Estimates, from a fitted model

Columns: ML-estimated thermal conductivity [W/(m K)]; ML-estimated atomic volume Ω [Å^3]; ML-estimated Debye characteristic temperature [kelvins]
In4Se5 | 2.2, 25.3, 190